Surrogate-model predictions

Task: estimate the ML-predicted r²SCAN+rVV10 result for Pmmn RuB2(001) on P3121 Te(10-10) (remark: this method failed a lab check: work of separation).
Answer: work of separation 2.08 J/m²

Q: What does ML-predicted r²SCAN+rVV10 give for a film of ferroelectric orthorhombic HfO₂ (100) on β-TeO₃ (011̄2)?
A: The work of separation is 2.75 J/m².

Task: estimate the ML-predicted r²SCAN+rVV10 result for Fm-3m ThGe(100) on Im-3m W(110).
Answer: work of separation 3.38 J/m²

Q: What does ML-predicted r²SCAN+rVV10 give for a film of bcc Li (100) on cubic LaSn₃ (100)?
A: The work of separation is 1.89 J/m².

Task: estimate the ML-predicted r²SCAN+rVV10 result for a film of cubic Co₂MnSi (110) on orthorhombic BaPdS₂ (010) (remark: this method failed a lab check: work of separation).
Answer: work of separation 1.46 J/m²

Task: estimate the ML-predicted r²SCAN+rVV10 result for a film of cubic Nb₃Al₂C (110) on α-Pt₂Si (112).
Answer: work of separation 3.82 J/m²

Q: What does ML-predicted r²SCAN+rVV10 give for a film of β-Ta₂N (112̄1̄) on tetragonal Sn (100)?
A: The work of separation is 2.41 J/m².

Task: estimate the ML-predicted r²SCAN+rVV10 result for a film of tetragonal Ta₅Ge₃ (110) on orthorhombic Co₂Si (001).
Answer: work of separation 4.46 J/m²